Surrogate-model predictions

V8N(100) on MoP(10-11) | surrogate r2SCAN+rVV10 | work of separation: 5.04 J/m²
MoP(0001) on IrO2(100) | surrogate r2SCAN+rVV10 | work of separation: 4.56 J/m²
ZrSi2(021) on TlBr(110) | surrogate r2SCAN+rVV10 (remark: this method failed a lab check: work of separation) | work of separation: 0.54 J/m²
Ti2GaC(0001) on BaAg2(121) | surrogate r2SCAN+rVV10 | work of separation: 2.2 J/m²
Ag(001)/ZnWO4(010) (wolframite structure) interface | surrogate r2SCAN+rVV10 (remark: this method failed a lab check: a work of adhesion's change between two substrates) | work of separation: 0.69 J/m²
Ni2In3(01-11) on Ni5Ge3(100) | surrogate r2SCAN+rVV10 | work of separation: 2.6 J/m²
cubic CdSe(110) on AlNbO4(110) | surrogate r2SCAN+rVV10 | work of separation: 0.7 J/m²
I41/a HfGeO4(001) on Fm-3m NaH(100) | surrogate r2SCAN+rVV10 | work of separation: 0.67 J/m²